A fitted model's guesses (not calculations).

Within ML-r²SCAN, orthorhombic thallium scandium oxide (TlScO₃) [Pbcm] is found to have an ε∞ of 5.69.
Within ML-r²SCAN, a Bi₃Lu electrode on a-HfO₂ (remark: a learned potential made the glass; this method failed a lab check) is found to have an effective work function (EWF) of 3.65 eV.
an Ir(111)/rock salt-type NbN(110) stack was studied in ML-r2SCAN+rVV10 (remark: this method failed a lab check), where its work of separation W_sep equals 4.25 J/m2.
Fm-3m Mg2Sn(111) on Pm-3m Ba3SnO(100) was studied in ML-r2SCAN+rVV10 (remark: this method failed a lab check), where its work of separation W_sep equals 1.11 J/m2.